Q: What does ML-DFT (r2SCAN) give for the (131) surface of Sc2AlN3 in Cmc21?
A: The surface energy per unit area is 1.80 J m⁻².

Task: estimate the ML-DFT (r2SCAN) result for the (0001) facet of Ga₄Si₄C₇ in P3̄m1, trigonal.
Answer: E_vac − E_VBM 3.74 eV

Q: What does ML-hybrid DFT (HSE06) give for SrLa₂Al₂TiO₉ in I4/mmm, tetragonal?
A: The heat of formation is -3.39 eV/atom.

Q: What does ML-DFT (r2SCAN) give for the N–Pb exchange defect in trigonal Pb<sub>2</sub>Fe(CN)<sub>6</sub> in P-3, trigonal (charge: 0)?
A: The formation energy of a pair of neighbouring anti-site defects is 4.96 eV.